Approximate values from a learned model.

Calculations on HfSb (P213) with ML-DFT (r2SCAN) yield an optical reflectivity R at 633 nm of 47.6 %. With ML-DFT (r2SCAN), we obtain for ZnNiCoTi (#216) an optical reflectivity R at 633 nm of 53.2 %. With ML-r2SCAN+rVV10, we obtain for W₂TiCoS₆ (#38) an optical reflectivity R at 633 nm of 37.1 %. With ML-DFT (r2SCAN), we obtain for Sn₆Zn₃CaSr (#8) an optical reflectivity R at 633 nm of 61.6 %. With ML-DFT (r2SCAN), we obtain for RhCo₃Sc₂ (#194) an optical reflectivity R at 633 nm of 59.3 %. With ML-DFT (r2SCAN), we obtain for Sr4Al2Ir9Ru3Au6 (P6/mmm) an optical reflectivity R at 633 nm of 60.3 %. Calculations on Mo₈Ga₄V₇Nb₃ (#65) with ML-DFT (r2SCAN) yield an optical reflectivity R at 633 nm of 60.2 %. Calculations on Sr₃O₂Ge (#63) with ML-DFT (r2SCAN) yield an optical reflectivity R at 633 nm of 33.3 %.